# Estimates from a network trained on simulations for materials that may not exist

We ran ML-r2SCAN shifted to the HSE06 gap on LiSc2NbN4 [Fmm2] and found that its photon energy at which the direct absorption coefficient reaches 1 μm⁻¹ is 2.19 eV. We ran ML-r2SCAN+U shifted to the HSE06 gap on trigonal CsInUCl6 [P-31c, no. 163] and found that its photon energy at which the direct absorption coefficient reaches 1 μm⁻¹ is 3.18 eV. When RbTlHg2Te4 [I222] is calculated with ML-r2SCAN+rVV10 shifted to the HSE06 gap, the photon energy at which the direct absorption coefficient reaches 1 μm⁻¹ is 1.49 eV. We ran ML-r2SCAN+rVV10 shifted to the HSE06 gap on monoclinic K3YAc2S6 [C2/m, no. 12] and found that its photon energy at which the direct absorption coefficient reaches 1 μm⁻¹ is 3.92 eV. We ran ML-r2SCAN+U shifted to the HSE06 gap on tetragonal CaNiPdF6 [P42nm, no. 102] and found that its photon energy at which the direct absorption coefficient reaches 1 μm⁻¹ is 4.19 eV. We ran ML-r2SCAN+U shifted to the HSE06 gap on orthorhombic Cr5Bi3Mo2P6O32 [Pna21, no. 33] and found that its photon energy at which the direct absorption coefficient reaches 1 μm⁻¹ is 2.52 eV. When monoclinic C7H6N4Mg [C2/c, no. 15] is calculated with ML-r2SCAN+rVV10 shifted to the HSE06 gap, the photon energy at which the direct absorption coefficient reaches 1 μm⁻¹ is 4.94 eV. When InCuCdS2 [P3m1] is calculated with ML-r2SCAN shifted to the HSE06 gap, the photon energy at which the direct absorption coefficient reaches 1 μm⁻¹ is 1.16 eV. When trigonal K2Lu3TcF15 [P-3m1, no. 164] is calculated with ML-r2SCAN shifted to the HSE06 gap, the photon energy at which the direct absorption coefficient reaches 1 μm⁻¹ is 5.22 eV. We ran ML-r2SCAN+rVV10 shifted to the HSE06 gap on monoclinic InHSO [C2/c, no. 15] and found that its photon energy at which the direct absorption coefficient reaches 1 μm⁻¹ is 2.75 eV. We ran ML-r2SCAN shifted to the HSE06 gap on triclinic LiSrGaS3 [P1, no. 1] and found that its photon energy at which the direct absorption coefficient reaches 1 μm⁻¹ is 4.06 eV. When CaGeBr4 [C2/m] is calculated with ML-r2SCAN+rVV10 shifted to the HSE06 gap, the photon energy at which the direct absorption coefficient reaches 1 μm⁻¹ is 3.71 eV. When orthorhombic MgSn2O5 [Cmcm, no. 63] is calculated with ML-r2SCAN shifted to the HSE06 gap, the photon energy at which the direct absorption coefficient reaches 1 μm⁻¹ is 4.16 eV. When rhombohedral LiSn2(AsO4)3 [R-3c, no. 167] is calculated with ML-r2SCAN shifted to the HSE06 gap, the photon energy at which the direct absorption coefficient reaches 1 μm⁻¹ is 5.14 eV. When Ca15Mg5Au8O32 [I4/mmm] is calculated with ML-r2SCAN shifted to the HSE06 gap, the photon energy at which the direct absorption coefficient reaches 1 μm⁻¹ is 3.69 eV. We ran ML-r2SCAN shifted to the HSE06 gap on monoclinic GeRhTe [P21/c, no. 14] and found that its photon energy at which the direct absorption coefficient reaches 1 μm⁻¹ is 0.99 eV. When monoclinic TlRbTe5 [Cm, no. 8] is calculated with ML-r2SCAN+rVV10 shifted to the HSE06 gap, the photon energy at which the direct absorption coefficient reaches 1 μm⁻¹ is 1.00 eV. We ran ML-r2SCAN+rVV10 shifted to the HSE06 gap on tetragonal RbK2CdBr5 [I4/mcm, no. 140] and found that its photon energy at which the direct absorption coefficient reaches 1 μm⁻¹ is 4.22 eV. When RbAuPo [Pmma] is calculated with ML-r2SCAN shifted to the HSE06 gap with spin–orbit coupling, the photon energy at which the direct absorption coefficient reaches 1 μm⁻¹ is 1.25 eV. When monoclinic K3NaMoN2O2 [P21/c, no. 14] is calculated with ML-r2SCAN shifted to the HSE06 gap, the photon energy at which the direct absorption coefficient reaches 1 μm⁻¹ is 4.03 eV. We ran ML-r2SCAN shifted to the HSE06 gap on orthorhombic La2As4O13 [C2221, no. 20] and found that its photon energy at which the direct absorption coefficient reaches 1 μm⁻¹ is 6.10 eV. We ran ML-r2SCAN shifted to the HSE06 gap on Cs2KNa6F9 [I4/mmm] and found that its photon energy at which the direct absorption coefficient reaches 1 μm⁻¹ is 8.16 eV. We ran ML-r2SCAN+rVV10 shifted to the HSE06 gap on triclinic C12H10Cl3AgO3S [P-1, no. 2] and found that its photon energy at which the direct absorption coefficient reaches 1 μm⁻¹ is 4.12 eV. When sodium trimetaphosphate (NaPO3) is calculated with ML-r2SCAN shifted to the HSE06 gap, the photon energy at which the direct absorption coefficient reaches 1 μm⁻¹ is 8.01 eV.